# Learned estimates of DFT results for possibly hypothetical materials (not calculations)

Sr2NiB2O6 [C2/m]; ML-r2SCAN+U; elastic stiffness C11 242 GPa
Sr7Al7Zn17Si7Hg [P-3m1]; ML-r²SCAN; lowest plasmon energy 12.8 eV